Estimates, from a fitted model

Columns: ML-estimated mean atomic volume [Å³ per atom]; ML-estimated elastic modulus E [GPa]; ML-estimated isotropic shear modulus [GPa]
C5H8AuI2N2 = 14.1, 14, 5.6
Ag2NiS4Sn = 21, 47, 17.0
TbFeB3C2 = 9.7, 280, 117
Cs9O10Ta2Tl = 25, 32, 12.0
C2O3Sm3 = 15.3, 130, 51
Te2Bi2O9 = 13.2, 140, 58
AlGeKO4 = 15.2, 74, 29.2
CsGe0.37Sr0.63Cl3 = 33, 26, 10.1